Estimates for ideal, clean interfaces

With ML-estimated r2SCAN+rVV10, we obtain for the Rh(001)–RuB₂(210) interface (remark: this method has passed no lab check, and failed one on pairs that react) a work of separation (WoS) of 4.45 J m-2.

Calculations on orthorhombic antiperovskite Sr₃SiO(010) on top of ferroelectric orthorhombic HfO₂(100) with ML-estimated r2SCAN+rVV10 yield a work of interfacial separation of 1.49 J m-2.

Calculations on hexagonal MoC(112̄0) on top of hexagonal Re(101̄1) with ML-estimated r2SCAN+rVV10 yield a work of interfacial separation of 6.19 J m-2.

Calculations on cubic ZrRh₃(100) on top of tetragonal Pd₄Se(001) with ML-estimated r2SCAN+rVV10 yield a work of interfacial separation of 4.14 J m-2.

With ML-estimated r2SCAN+rVV10, we obtain for CrB-type NiB(110) on top of tetragonal TiAlN₂(110) [rock salt (100)] a work of interfacial separation of 2.31 J m-2.

With ML-estimated r2SCAN+rVV10, we obtain for CsCl-type NdZn(100) on top of CsCl-type TbZn(110) a work of interfacial separation of 2.36 J m-2.

Calculations on tetragonal TiAl(101) on top of orthorhombic PtGe(011) with ML-estimated r2SCAN+rVV10 yield a work of interfacial separation of 2.7 J m-2.

With ML-estimated r2SCAN+rVV10, we obtain for orthorhombic CaTi₂O₄(021) on top of hexagonal ScB₂(0001) a work of interfacial separation of 4.5 J m-2.

With ML-estimated r2SCAN+rVV10, we obtain for I-42m Cu2ZnGeS4(110) on R3m GeTe(11-20) a work of interfacial separation of 0.59 J m-2.

Calculations on monoclinic Ni₃Sn₄(100) on top of orthorhombic V₃B₄(001) with ML-estimated r2SCAN+rVV10 yield a work of interfacial separation of 3.98 J m-2.

Calculations on β-Mo₂N(001) on top of tetragonal CdSiAs₂(101) with ML-estimated r2SCAN+rVV10 (remark: this method failed a lab check: work of separation) yield a work of interfacial separation of 1.49 J m-2.

With ML-estimated r2SCAN+rVV10, we obtain for orthorhombic Sr₃Sn₂O₇(100) on top of tetragonal AlInP₂(001) [zincblende (100)] a work of interfacial separation of 1.04 J m-2.